Al$_{0.75}$In$_{0.25}$P/Ge$_{0.90625}$Si$_{0.09375}$ heterojunction, pseudomorphic on Si(001)
functional: ML-HSE06 + spin-orbit coupling
remark: this method failed a lab check
band offset CBM(Si$_{0.09375}$Ge$_{0.90625}$) − CBM(In$_{0.25}$Al$_{0.75}$P): 0.3 eV

In0.75Al0.25P/In0.5Al0.5As on GaAs(001)
functional: ML-HSE06 + spin-orbit coupling
remark: this method failed a lab check
band offset CBM(In$_{0.5}$Al$_{0.5}$As) − CBM(In$_{0.75}$Al$_{0.25}$P): -0.1 eV

Sn$_{0.125}$Ge$_{0.875}$/Si$_{0.59375}$Ge$_{0.3125}$Sn$_{0.09375}$ heterojunction, pseudomorphic on Ge(001)
functional: ML-HSE06 + spin-orbit coupling
remark: this method failed a lab check
band offset CBM(Si$_{0.59375}$Ge$_{0.3125}$Sn$_{0.09375}$) − CBM(Ge$_{0.875}$Sn$_{0.125}$): -0.2 eV

Ga$_{0.875}$In$_{0.125}$As/Al$_{0.75}$In$_{0.25}$P heterojunction, pseudomorphic on In$_{0.0625}$Al$_{0.9375}$P(001)
functional: ML-HSE06 + spin-orbit coupling
remark: this method failed a lab check
band offset CBM(In$_{0.25}$Al$_{0.75}$P) − CBM(In$_{0.125}$Ga$_{0.875}$As): -0.2 eV

In0.625Ga0.375As0.5Sb0.5/AlAs0.125Sb0.875 on GaSb(001)
functional: ML-HSE06 + spin-orbit coupling
remark: this method failed a lab check
band offset CBM(AlAs$_{0.125}$Sb$_{0.875}$) − CBM(In$_{0.625}$Ga$_{0.375}$As$_{0.5}$Sb$_{0.5}$): 1.0 eV

aluminum nitride/In$_{0.25}$Al$_{0.125}$Ga$_{0.625}$N heterojunction, pseudomorphic on AlN(10$\bar{1}$0)
functional: ML-HSE06 + spin-orbit coupling
remark: this method failed a lab check
band offset CBM(In$_{0.25}$Al$_{0.125}$Ga$_{0.625}$N) − CBM(AlN): -1.6 eV

indium phosphide/aluminum arsenide heterojunction, pseudomorphic on InP(001)
functional: ML-HSE06 + spin-orbit coupling
remark: this method failed a lab check
band offset CBM(AlAs) − CBM(InP): 0.3 eV

InP$_{0.5625}$As$_{0.4375}$/Al$_{0.6875}$Ga$_{0.3125}$As$_{0.6875}$Sb$_{0.3125}$ heterojunction, pseudomorphic on In$_{0.0625}$Al$_{0.9375}$As(001)
functional: ML-HSE06 + spin-orbit coupling
remark: this method failed a lab check
band offset CBM(Al$_{0.6875}$Ga$_{0.3125}$As$_{0.6875}$Sb$_{0.3125}$) − CBM(InAs$_{0.4375}$P$_{0.5625}$): 0.7 eV

gallium phosphide/Al$_{0.6875}$In$_{0.3125}$P heterojunction, pseudomorphic on AlAs$_{0.6875}$Sb$_{0.3125}$(110)
functional: ML-HSE06 + spin-orbit coupling
remark: this method failed a lab check
band offset CBM(In$_{0.3125}$Al$_{0.6875}$P) − CBM(GaP): 0.3 eV

Al$_{0.8125}$Ga$_{0.1875}$As$_{0.375}$Sb$_{0.625}$/GaSb$_{0.6875}$As$_{0.3125}$ heterojunction, pseudomorphic on AlAs$_{0.5}$Sb$_{0.5}$(001)
functional: ML-HSE06 + spin-orbit coupling
remark: this method failed a lab check
band offset CBM(GaAs$_{0.3125}$Sb$_{0.6875}$) − CBM(Al$_{0.8125}$Ga$_{0.1875}$As$_{0.375}$Sb$_{0.625}$): -0.4 eV

Ga$_{0.75}$In$_{0.25}$As/Al$_{0.5}$Ga$_{0.5}$As$_{0.5}$Sb$_{0.5}$ heterojunction, pseudomorphic on GaP(001)
functional: ML-HSE06 + spin-orbit coupling
remark: this method failed a lab check
band offset CBM(Al$_{0.5}$Ga$_{0.5}$As$_{0.5}$Sb$_{0.5}$) − CBM(In$_{0.25}$Ga$_{0.75}$As): 0.0 eV

ZnSe$_{0.5625}$S$_{0.4375}$/Mg$_{0.3125}$Cd$_{0.6875}$S heterojunction, pseudomorphic on GaAs(001)
functional: ML-HSE06 + spin-orbit coupling
remark: this method failed a lab check
band offset CBM(Cd$_{0.6875}$Mg$_{0.3125}$S) − CBM(ZnS$_{0.4375}$Se$_{0.5625}$): -0.5 eV